These calculated values have been blurred a little, so none is exact

| Crystal | Space group | System | Method | Remark | Result |
|---|---|---|---|---|---|
| 2H-MoS2 | P63/mmc | F on S's site next to O on S's site | approximate HSE06 hybrid DFT | - | transition level above valence band (+1/0) 0.5 eV |
| alpha-Al₂O₃ | - | interstitial O next to F incorporated on the O sublattice (Oᵢ–F_O) | approximate HSE06 hybrid DFT | the host may rearrange around F_O–O_i(+1); F_O–O_i(-1) has rearranged away from the named sites | transition level above valence band (+1/-1) 3.15 eV |
| O4 Si1 Zr1 | I4₁/amd, tetragonal | P incorporated on the Si sublattice next to Al incorporated on the Si sublattice (P_Si–Al_Si) | approximate HSE06 hybrid DFT | - | transition level above valence band (+1/0) 0.18 eV |
| As1 Ga1 | - | Si incorporated on the As sublattice next to a Ga-on-As antisite defect (Si_As–Ga_As) | approximate HSE06 hybrid DFT | - | transition level above valence band (+1/0) 0.13 eV |
| low quartz (SiO₂) | - | interstitial Na atom next to C incorporated on the Si sublattice (Naᵢ–C_Si) | approximate HSE06 hybrid DFT | C_Si–Na_i can rearrange into a lower defect | transition level above valence band (+2/+1) 0.16 eV |
| cubic Sc₂O₃ | Ia3̄, cubic | Zr incorporated on the Sc sublattice next to N incorporated on the O sublattice (Zr_Sc–N_O) | approximate HSE06 hybrid DFT | - | transition level above valence band (+2/+1) 1.75 eV |
| zinc-blende AlAs | F-43m | Te on As's site next to a vacancy of Al | approximate HSE06 hybrid DFT | - | transition level above valence band (-1/-2) 1.21 eV |
| zincblende Si₀.₅Ge₀.₅ | - | germanium divacancy (V_Ge–V_Ge), an ordered alloy | approximate HSE06 hybrid DFT | v_Ge–v_Ge(0) can rearrange into a lower defect; v_Ge–v_Ge(-1) can rearrange into a lower defect | transition level above valence band (0/-1) 0.8 eV |
| HfZrO4 | Pc | C on O's site next to Mg on Hf's site, an ordered alloy | approximate HSE06 hybrid DFT | - | transition level above valence band (-1/-2) 3.69 eV |
| monoclinic HfO2 | P21/c | Lu on Hf's site next to Sc on Hf's site | approximate HSE06 hybrid DFT | the host may rearrange around Lu_Hf–Sc_Hf(+2); the host may rearrange around Lu_Hf–Sc_Hf(+1) | transition level above valence band (+2/+1) 0.22 eV |
| In1 P1 | - | P-on-In antisite defect next to O incorporated on the P sublattice (P_In–O_P) | approximate HSE06 hybrid DFT | - | transition level above valence band (+3/+1) -0.04 eV |
| hexagonal La₂O₃ | - | Ge incorporated on the La sublattice next to Ge incorporated on the La sublattice (Ge_La–Ge_La) | approximate HSE06 hybrid DFT | - | transition level above valence band (0/-2) 3.74 eV |
| monoclinic ZrO₂ | - | Ga incorporated on the Zr sublattice next to C incorporated on the O sublattice (Ga_Zr–C_O) | approximate HSE06 hybrid DFT | the host may rearrange around C_O–Ga_Zr(+5); C_O–Ga_Zr(+5) may not be converged | transition level above valence band (+5/+3) 1.79 eV |
| bixbyite In₂O₃ | - | Hf incorporated on the In sublattice next to C incorporated on the O sublattice (Hf_In–C_O) | approximate HSE06 hybrid DFT | the host may rearrange around C_O–Hf_In(+5); C_O–Hf_In(+5) may not be converged; C_O–Hf_In(+2) has rearranged away from the named sites | transition level above valence band (+5/+2) 1.11 eV |
| zircon-type HfSiO₄ | - | Si-on-Hf antisite defect next to N incorporated on the O sublattice (Si_Hf–N_O) | approximate HSE06 hybrid DFT | N_O–Si_Hf(+5) may not be converged; N_O–Si_Hf(+4) may not be converged | transition level above valence band (+5/+4) 0.15 eV |
| Cu2 O1 | Pn3̄m, cubic | vacancy on the O sublattice next to Mg incorporated on the Cu sublattice (V_O–Mg_Cu) | approximate HSE06 hybrid DFT | Mg_Cu–v_O(0) has rearranged away from the named sites | transition level above valence band (0/-1) 1.85 eV |